Machine-learning estimates for real and hypothetical materials (not calculations):

Calculations on amorphous Ta71Al17Nb12 oxide with ML-DFT (r2SCAN) (remark: a learned potential made the glass) yield a static relative permittivity of 16.3.

With ML-DFT (r2SCAN), we obtain for Cu$_2$BaSiS$_4$ [I222, orthorhombic] an ε$_∞$ (r2SCAN) of 5.57.

With ML-hybrid DFT (HSE06), we obtain for the (110) surface of Ba3Ra2HCl5F4 [P1] (from the bulk band edges) an ionization potential (IP) of 6.21 eV.

With ML-DFT (r2SCAN), we obtain for melt-quenched amorphous Ca$_{0.49}$B$_{0.3}$Fe$_{0.21}$ (remark: a learned potential made the glass) a dens. of 2.54 g/cm^3.

Calculations on glassy Se$_{0.47}$As$_{0.33}$K$_{0.2}$ with ML-r2SCAN with HSE06's shift (remark: a learned potential made the glass; this method failed a lab check) yield an estimated optical band gap E$_g$ from the Tauc plot of 1.71 eV.

Calculations on K2Al3BiH2O6 [Ima2] with ML-hybrid DFT (HSE06) yield a high-frequency dielectric constant ε$_∞$ of 2.90.

Calculations on Pd(001) on V-terminated SrVO$_3$(001) with ML-r2SCAN+rVV10 (remark: this method failed a lab check) yield a work of separation of 1.64 J/m2.

Calculations on a RhBi/Si(110) Schottky contact with ML-DFT (r2SCAN) yield an areal energy density of the interface of -0.82 J/m2.

Calculations on Bi$_3$Se$_2$S [P$\bar{3}$m1, trigonal] with ML-DFT (r2SCAN) yield an elastic shear modulus of 15.3 GPa.

Calculations on the Ba$_x$Ca$_{1-x}$HfO$_3$ (x = 0.5)–Sr$_x$Pb$_{1-x}$SnO$_3$ (x = 0.5) heterointerface, (001) orientation, at the in-plane lattice constant of LaScO$_3$ with an ML model of a dielectric-dependent hybrid+SOC (remark: this method failed a lab check) yield a valence band offset E$_v$(Ba$_{0.5}$Ca$_{0.5}$HfO$_3$) − E$_v$(Sr$_{0.5}$Pb$_{0.5}$SnO$_3$) of -0.92 eV.

Calculations on CaMn on amorphous ZrO2 with ML-DFT (r2SCAN) (remark: a learned potential made the glass; this method failed a lab check) yield an effective gate work function φ$_m$,eff of 3.53 eV.

With ML-DFT (r2SCAN), we obtain for Ru$_2$Al$_4$Zr$_3$Mg$_3$Y$_4$ [R$\bar{3}$m, rhombohedral] an elastic shear modulus of 45.0 GPa.

Calculations on glassy hafnium aluminum niobium silicon oxynitride (Al/(Hf+Al+Nb+Si) = 0.3, Nb/(Hf+Al+Nb+Si) = 0.23, Si/(Hf+Al+Nb+Si) = 0.17, N/(N+O) = 0.37) with ML-r2SCAN+rVV10 (remark: a learned potential made the glass) yield an energy of formation ΔE$_f$ of -2.51 eV/atom.

With ML-hybrid DFT (HSE06), we obtain for HfFe3 [P3m1] an estimated band gap E$_g$ of 0.00 eV.

Calculations on SnK$_4$O$_4$ [P$\bar{1}$, triclinic] with ML-DFT (r2SCAN) yield an effective mass (holes) of 15.0 m_0.

With ML-r2SCAN with HSE06 band edges, we obtain for Br on O's site in CeV2O7 [Pa-3] (remark: further charges may be stable) a (+1/0) CTL above the VBM of 2.70 eV.

With ML-HSE06+SOC, we obtain for the Si$_{1-x}$Ge$_x$ (x = 0.875)–Si$_{1-x}$Ge$_x$ (x = 0.03125) heterointerface, (110) orientation, at the in-plane lattice constant of Si (remark: this method failed a lab check) a valence band offset E$_v$(Si$_{0.125}$Ge$_{0.875}$) − E$_v$(Si$_{0.96875}$Ge$_{0.03125}$) of 0.91 eV.

With ML-DFT (r2SCAN), we obtain for the (110) facet of Pd$_2$AcP$_2$ [P4/mmm, tetragonal] a r2SCAN E$_{ad}$(CH$_3$) of 0.54 eV.

Calculations on ZnHgS$_2$ [Pna2$_1$, orthorhombic] with ML-hybrid DFT (HSE06) yield a high-frequency dielectric constant ε$_∞$ of 6.19.

Calculations on the Ir(111)/ML ZrNCl junction with ML-r2SCAN+rVV10 yield a work of separation without relaxation of 0.38 J/m2.

Calculations on the (112) facet of Mg$_3$Ni [I4/mmm, tetragonal] with ML-DFT (r2SCAN) yield a work function Φ of 3.82 eV.

With ML-hybrid DFT (HSE06), we obtain for InCuP$_2$Se$_6$ [R3, rhombohedral] an estimated band gap E$_g$ of 1.65 eV.

Calculations on the (111) facet of Sc$_7$Cu$_8$LaO$_{16}$ [P2/m, monoclinic] with ML-DFT (r2SCAN) yield an ionization potential (IP) of 4.64 eV.

Calculations on Ca$_3$VN$_3$(001) [Cmcm] deposited on BN(110) [F$\bar{4}$3m] with ML-r2SCAN+rVV10 (remark: this method failed a lab check) yield a work of separation of 1.41 J/m2.